Q: What does ML-PBEsol + SOC give for Pt$_{3}$Zn in Pm$\bar{3}$m?
A: The resistivity at 300 K is 20 μΩ cm.

Task: estimate the ML-r²SCAN result for a dilute solid solution of yttrium in Ni.
Answer: heat of solution from its element 0.7 eV

Task: estimate the ML-r²SCAN result for Sr$_{3}$CuAl$_{4}$ in Pmma.
Answer: predicted band gap 0.0 eV

Q: What does ML-RPBE give for a GaAlO$_{2}$(010) slab in P2/c?
A: The adsorption energy of O by RPBE is 0.8 eV.

Q: What does ML-r²SCAN give for Sc$_{2}$LuOs$_{2}$ in Immm?
A: The shear modulus is 46 GPa.

Task: estimate the ML-r²SCAN result for the (110) surface of ScGaN2 in Pmc21.
Answer: ionization potential 4.7 eV

Task: estimate the ML-r²SCAN result for Ba$_{2}$Sn$_{4}$Ge$_{3}$As in P$\bar{4}$m2.
Answer: bulk modulus 46 GPa

Task: estimate the ML-r²SCAN result for Rb$_{6}$LuAlB$_{4}$O$_{12}$ in C2/m.
Answer: mean electron effective mass 0.5 electron masses

Q: What does ML-r2SCAN+rVV10 with HSE06 band edges give for the point defect $\mathrm{V_{As}}$ in Fr$_{2}$K$_{4}$Tl$_{3}$Sb$_{2}$As in P2$_{1}$ (in the growth that favours it most) (remark: further charges may be stable)?
A: The formation energy with Fermi level in mid gap is 0.7 eV.

Task: estimate the ML-r2SCAN+rVV10 result for amorphous Ti54B24Nb12W10 oxide (remark: a learned potential made the glass).
Answer: density 3.9 g/cm³

Q: What does ML-HSE06 give for the point defect $\mathrm{S_{Cd}}$ in HgCd$_{2}$S$_{3}$ in Imm2 (remark: further charges may be stable)?
A: The transition level above valence band (0/-1) is 1.4 eV.

Task: estimate the ML-r²SCAN result for amorphous Ga$_{0.63}$Al$_{0.24}$Sc$_{0.13}$O$_{x}$N$_{y}$ (N/(N+O) = 0.27) (remark: a learned potential made the glass).
Answer: formation energy -2.1 eV/atom